- F2 Rb6 S5 in P2$_{1}$2$_{1}$2: ML-r²SCAN+rVV10 formation energy per atom -1.63 eV/atom
- P63/mmc Ta2AlC(0001) on Cm AlGa3N4(010) [wurtzite (11-20)]: ML-r²SCAN+rVV10 with HSE06 band edges (remark: this method failed a lab check) n-type barrier height 1.00 eV
- As6 Ba1 Ca2 Mn6 in C2, (30$\bar{1}$)-oriented surface: ML-r2SCAN meta-GGA VBM depth below vacuum 3.82 eV
- Co$_{54}$Si$_{19}$N$_{27}$ glass (3.011 g/cc): ML-r²SCAN+rVV10 (remark: a learned potential made the glass) energy of formation from the elements 0.07 eV/atom